# ML estimates for real and hypothetical materials

[ML-r2SCAN] Ca2TlNbO6 in P2_1/c: formation energy per atom = -2.59 eV per atom
[ML-r2SCAN] V10Cu7 in P-31m: formation energy per atom = 0.05 eV per atom
[ML-r2SCAN+U] InZrMoO6 in P4_2nm: formation energy per atom = -2.54 eV per atom
[ML-r2SCAN] SrMnPdAs2 in I-4m2: formation energy per atom = -0.84 eV per atom
[ML-r2SCAN] Sr2ZnMoO6 in R-3m: formation energy per atom = -2.53 eV per atom
[ML-r2SCAN] Sc2Pd3Al in P-3m1: formation energy per atom = -0.93 eV per atom
[ML-r2SCAN] AgSnP14 in Pnma: formation energy per atom = 0.00 eV per atom
[ML-HSE06] AgTaMo3O12 in R-3: formation energy per atom = -1.96 eV per atom
[ML-HSE06+D3] ZrSnTe4 in Cmc2_1: formation energy per atom = -0.62 eV per atom
[ML-r2SCAN] InTiBO5 in C2/c: formation energy per atom = -2.57 eV per atom
[ML-r2SCAN] CaMg2Ni in Pm: formation energy per atom = -0.07 eV per atom
[ML-r2SCAN] Y7LuAs8P8 in C2/m: formation energy per atom = -1.19 eV per atom
[ML-r2SCAN] CaCoIn6 in P4/mmm: formation energy per atom = -0.17 eV per atom
[ML-r2SCAN+U] Rb3LiScCoBr10 in C2/c: formation energy per atom = -1.58 eV per atom
[ML-r2SCAN] CoAsS in P2_13: formation energy per atom = -0.48 eV per atom
[ML-r2SCAN+rVV10] CsPr2Ag3Te5 in Cmcm: formation energy per atom = -1.08 eV per atom